Rough figures, taken from calculations and perturbed at random

| Compound | Symmetry | System | Functional | Remark | Result |
|---|---|---|---|---|---|
| hexagonal La2O3 | P-3m1 | Zr on La's site | approximate hybrid DFT (HSE06) | - | (+/−) CTL above the VBM 4.77 eV |
| cubic scandium sesquioxide | Ia-3 | palladium diffusing interstitially, bixbyite, doubly positive, unpaired electrons: 2 | approximate hybrid DFT (HSE06) | If the spin changes on the way, to 0 unpaired electrons, the barrier in r2SCAN could be as low as 1.37 eV; If the spin changes on the way, to 0 unpaired electrons, the barrier in HSE06 could be as low as 1.28 eV | migration barrier in all three dimensions 2.74 eV |
| sapphire (aluminum(III) oxide) | - | defect pair of a silicon substitutional on aluminum and a carbon substitutional on aluminum | approximate hybrid DFT (HSE06) | - | (0/−) CTL above the VBM 5.81 eV |
| wurtzite aluminium nitride | - | defect pair of a titanium substitutional on aluminum and a carbon substitutional on nitrogen | approximate hybrid DFT (HSE06) | at or just beyond a band edge in HSE06 | (−/2−) CTL above the VBM 5.5 eV |
| wurtzite gallium mononitride | P63mc | defect pair of a fluorine interstitial and a zinc substitutional on gallium | approximate hybrid DFT (HSE06) | Zn_Ga–F_i can rearrange into a lower defect; F_i can rearrange into a lower defect | pairing energy ((Zn_{Ga}-F_{i})⁻ from Zn_{Ga}⁻ + F_{i}⁰, positive means attraction) 0.64 eV |
| monoclinic hafnium zirconate | Pc | defect pair of an yttrium substitutional on zirconium and a gallium substitutional on hafnium, ordered alloy structure | approximate hybrid DFT (HSE06) | the host may rearrange around Ga_Hf–Y_Zr(+2); the host may rearrange around Ga_Hf–Y_Zr(+1) | (2+/+) CTL below the CBM 5.13 eV |
| cubic magnesium monoxide | Fm-3m | cobalt diffusing interstitially, rock-salt, net charge 0, unpaired electrons: 1 | approximate hybrid DFT (HSE06) | - | migration barrier in all three dimensions 0 eV |
| alpha-quartz GeO2 | P3121 | N on O's site next to interstitial H | approximate hybrid DFT (HSE06) | - | (+/0) CTL above the VBM 1.23 eV |
| diamond-cubic germanium | - | defect pair of a hydrogen interstitial and substitutional carbon | approximate hybrid DFT (HSE06) | - | pairing energy (neutral defects, positive means attraction) 1.88 eV |
| orthorhombic disilicon dinitride oxide | Cmc21 | defect pair of a vacancy on the oxygen sublattice and a carbon substitutional on nitrogen | approximate hybrid DFT (HSE06) | - | (0/−) CTL above the VBM 3.19 eV |
| C | Fd-3m | O on C's site next to O on C's site | approximate hybrid DFT (HSE06) | - | pairing energy ((O_{C}-O_{C})⁰ from O_{C}⁰ + O_{C}⁰, positive means attraction) 4.74 eV |
| cubic gallium monophosphide | - | defect pair of a vacancy on the phosphorus sublattice and a nitrogen substitutional on phosphorus | approximate hybrid DFT (HSE06) | N_P–v_P can rearrange into a lower defect; v_P can rearrange into a lower defect | pairing energy (E_F = E_v + E_g/2, positive means attraction) -0.07 eV |
| α-quartz silicon(IV) oxide | - | defect pair of a nitrogen substitutional on oxygen and an arsenic substitutional on silicon | approximate hybrid DFT (HSE06) | - | pairing energy ((As_{Si}-N_{O})⁰ from As_{Si}⁺ + N_{O}⁻, positive means attraction) 3.12 eV |
| diamond cubic Si | Fd-3m | In on Si's site next to interstitial C | approximate hybrid DFT (HSE06) | - | pairing energy (n-type limit, E_F = E_c, positive means attraction) 0.87 eV |
| hexagonal trisilicon tetranitride | P63/m | phosphorus diffusing interstitially, β-phase, singly negative | approximate hybrid DFT (HSE06) | - | migration barrier along [0 0 1] 0.69 eV |
| monoclinic indium gallium zinc oxide | P2/m | defect pair of a silicon substitutional on gallium and a nitrogen substitutional on oxygen, ordered alloy structure | approximate hybrid DFT (HSE06) | - | pairing energy ((N_{O}-Si_{Ga})⁺ from N_{O}⁰ + Si_{Ga}⁺, positive means attraction) 0.28 eV |
| monoclinic zirconium(IV) oxide | P21/c | defect pair of a vacancy on the oxygen sublattice and a niobium substitutional on zirconium | approximate hybrid DFT (HSE06) | - | (0/−) CTL above the VBM 4.65 eV |
| tetragonal hafnium(IV) silicate | I41/amd | platinum diffusing interstitially, zircon-type, net charge 0 | approximate DFT (r2SCAN) | - | migration barrier along [0 0 1] 1.25 eV |
| cubic aluminium arsenide | F-43m | phosphorus diffusing interstitially, zinc-blende, singly positive | approximate hybrid DFT (HSE06) | - | migration barrier in all three dimensions 1.06 eV |
| orthorhombic hafnium(IV) oxide | Pca21 | defect pair of a vacancy on the hafnium sublattice and a titanium substitutional on hafnium | approximate hybrid DFT (HSE06) | the host may rearrange around Ti_Hf–v_Hf(-1); Ti_Hf–v_Hf can rearrange into a lower defect | (−/2−) CTL above the VBM 1.93 eV |
| hexagonal carborundum | P63mc | beryllium diffusing interstitially, 4H, doubly positive | approximate DFT (r2SCAN) | - | migration energy in the (0 0 1) plane 1.74 eV |
| LiTaO3 | R3c | He migration by the interstitial mechanism, rhombohedral, charge 0 | approximate DFT (r2SCAN) | - | migration barrier in all three dimensions 1.22 eV |
| zinc-blende ZnSe | F-43m | Li on Zn's site next to Li on Zn's site | approximate hybrid DFT (HSE06) | - | pairing energy (n-type limit, E_F = E_c, positive means attraction) -0.38 eV |
| In2O3 | Ia-3 | La migration by the vacancy mechanism, bixbyite, on In's site, paired with a vacancy of In, charge -3 | approximate DFT (r2SCAN) | - | migration barrier in all three dimensions 2.14 eV |
| GaAs | F-43m | Ni migration by the interstitial mechanism, zinc-blende, charge 0 | approximate DFT (r2SCAN) | - | migration barrier in all three dimensions 0.51 eV |
| zinc-blende InP | F-43m | Si on In's site next to Zn on In's site | approximate hybrid DFT (HSE06) | - | pairing energy ((Si_{In}-Zn_{In})⁰ from Si_{In}⁺ + Zn_{In}⁻, positive means attraction) 0.55 eV |
| zinc-blende SiGe | F-43m | vacancy of Ge next to a vacancy of Ge, an ordered alloy | approximate hybrid DFT (HSE06) | v_Ge–v_Ge(-1) can rearrange into a lower defect; v_Ge(0) can rearrange into a lower defect; v_Ge(-1) can rearrange into a lower defect | pairing energy ((V_{Ge}-V_{Ge})⁻ from V_{Ge}⁻ + V_{Ge}⁰, positive means attraction) 1.73 eV |
| 2H-MoS2 | P63/mmc | C on S's site next to C on S's site | approximate hybrid DFT (HSE06) | - | pairing energy ((C_{S}-C_{S})²⁻ from C_{S}⁻ + C_{S}⁻, positive means attraction) 0.98 eV |
| h-boron nitride | - | defect pair of antisite nitrogen on the boron sublattice and a magnesium substitutional on boron | approximate hybrid DFT (HSE06) | - | (+/0) CTL above the VBM 1.69 eV |
| Cu2O | Pn-3m | Cl on O's site next to Cl on O's site | approximate hybrid DFT (HSE06) | - | (0/−) CTL below the CBM 1.03 eV |
| 2H-WSe2 | P63/mmc | P on Se's site next to Re on W's site | approximate hybrid DFT (HSE06) | at or just beyond a band edge in HSE06 | (0/−) CTL above the VBM 1.45 eV |
| CaF2 | Fm-3m | Cd migration by the vacancy mechanism, fluorite-type, on Ca's site, paired with a vacancy of Ca, charge -2 | approximate DFT (r2SCAN) | - | migration barrier in all three dimensions 2.3 eV |